Calculated results with some random noise added

A Ti atom occupying a Hf lattice site adjacent to an O interstitial (Ti_Hf–O_i) in monoclinic hafnium dioxide in P21/c was studied in approximate HSE06, where its (2+/1+) defect level above the top of the valence band equals 1.32 eV.